Calculated results with some random noise added

crystal  space group  system  functional  (0/1-) acceptor level below the conduction band [eV]
monoclinic HfO2  P21/c  complex formed by an oxygen vacancy and a lanthanum-for-hafnium substitution  approximate HSE06  0.76